Within ML-HSE06 + SOC, the MgSeTe (Te content 25%)/InAsSb (Sb content 12.5%) interface on In₀.₄₃₇₅Ga₀.₅₆₂₅Sb(001) (remark: this method failed a lab check) is found to have a conduction band lineup (second layer measured from the first layer) of -1.45 eV. Within ML-r2SCAN+rVV10, antimony-selenium glass (21 at.% Sb and 79 at.% Se) (remark: a learned potential made the glass) is found to have an energy of formation from the elements of -0.03 eV per atom. Vacancy-mediated calcium self-diffusion in CaP₄O₉ (P4/n) (ion charge: 2, path: the easiest) was studied in ML-r2SCAN+U on a learned potential's paths, where its diffusion energy barrier equals 3.17 eV. NaNbO3/NaTa0.5Sb0.5O3 on CaHfO3(001) was studied in an ML model of a dielectric-dependent hybrid + SOC (remark: this method failed a lab check), where its valence band lineup (first layer measured from the second layer) equals 0.59 eV. the In₀.₈₁₂₅Al₀.₁₂₅Ga₀.₀₆₂₅As/MgSSe (Se content 37.5%) interface on In₀.₈₇₅Al₀.₁₂₅As(001) was studied in ML-HSE06 + SOC (remark: this method failed a lab check), where its valence band lineup (first layer measured from the second layer) equals 1.80 eV. H₂₉C₂₅N₂ClO₈ (P2) was studied in ML-r2SCAN+rVV10, where its mh equals 14.2 mₑ. Within ML-r2SCAN+rVV10 with HSE06 band edges, 1L BiOCl supported on Mg(0001) (remark: this method failed a lab check) is found to have an n-type Schottky barrier of -0.46 eV. P-6m2 MoP(10-10) on P-43m Cu3VS4(100) was studied in ML-r2SCAN+rVV10 with HSE06 band edges (remark: this method failed a lab check), where its n-type Schottky barrier equals 1.24 eV. GdSc9Ru2Br12 (I-43m) was studied in ML-r2SCAN+rVV10, where its bulk modulus B equals 32.1 GPa. Within ML-DFT-r2SCAN, a (001) slab of AlZn₂Mg (P4/mmm) is found to have a WF of 3.99 eV. A (021) slab of Ga₅Pd₃Y₂ (Ibam) was studied in ML-DFT-r2SCAN, where its surface energy equals 1.28 J/m2. Within ML-r2SCAN+rVV10 with HSE06 band edges, 1L SnSe₂ supported on Td-WTe₂ (remark: this method failed a lab check) is found to have an n-type Schottky barrier of 0.21 eV.